Surrogate-model predictions

AlN, diffusion of interstitial O, q=+2 / ML-hybrid DFT (HSE06) / migration barrier 2.39 eV
ordered zinc blende Si₀.₅Ge₀.₅ (F4̄3m, #216), diffusion of interstitial Co, q=+2 / surrogate DFT (r2SCAN) / migration barrier 0.6 eV
Y3Al5O12 (Ia-3d), Ru migration by the interstitial mechanism, garnet, charge +2 / ML-estimated DFT (r2SCAN) / migration barrier 1.43 eV
ZnSe, diffusion of interstitial Mo, q=+4 / surrogate hybrid DFT (HSE06) / migration barrier 1.55 eV
rhombohedral YOF (R3̄m, #166), diffusion of interstitial Sn, q=0 / ML-hybrid DFT (HSE06) / migration barrier 1.33 eV
YF3 (Pnma), Te migration by the vacancy mechanism, orthorhombic, on F's site, paired with a vacancy of F, charge -2 / estimated DFT (r2SCAN) / migration barrier 3.04 eV
GaP, diffusion of Ga-site Sr via Ga vacancies, q=-4 / ML-predicted DFT (r2SCAN) / migration barrier 2.46 eV
CdTe, diffusion of interstitial C, q=+4 / ML-DFT (r2SCAN) / migration barrier 1.26 eV